Q: What does ML-r2SCAN+rVV10 give for the (11-1) surface of ReSi4Sb12As in C2/c?
A: The surface energy σ is 0.56 J m⁻².

Q: What does ML-r2SCAN+rVV10 give for a tetragonal Mg4CaTe5(100) slab in #139?
A: The surface energy σ is 0.40 J m⁻².

Task: estimate the ML-r2SCAN result for a rhombohedral Al5Pd3(0001) slab in #166.
Answer: surface energy σ 1.33 J m⁻²

Task: estimate the ML-r2SCAN result for a tetragonal SrFe4B2As(001) slab in #140.
Answer: surface energy σ 0.98 J m⁻²

Q: What does ML-r2SCAN+rVV10 give for the (10-3) surface of Co6Cu2O in P21/c?
A: The surface energy σ is 2.08 J m⁻².

Q: What does ML-r2SCAN give for the (11-20) surface of Sc3Ti3As4Rh7 in R3m?
A: The surface energy σ is 1.73 J m⁻².

Q: What does ML-r2SCAN give for a rhombohedral Ga2ZnMn4(0001) slab in #166?
A: The surface energy σ is 1.28 J m⁻².

Task: estimate the ML-r2SCAN result for a tetragonal Mo3Sc4Pd(101) slab in #139.
Answer: surface energy σ 1.64 J m⁻²

Q: What does ML-r2SCAN give for the (100) surface of Ti8CS7 in Fm-3m?
A: The surface energy σ is 0.73 J m⁻².

Task: estimate the ML-r2SCAN result for the (116) surface of KMg3 in I4/mmm.
Answer: surface energy σ 0.42 J m⁻²

Task: estimate the ML-r2SCAN+rVV10 result for a triclinic V2O5(001) slab in #2.
Answer: surface energy σ 0.23 J m⁻²

Q: What does ML-r2SCAN give for a monoclinic Sb3Se2S2(101) slab in #12?
A: The surface energy σ is 0.07 J m⁻².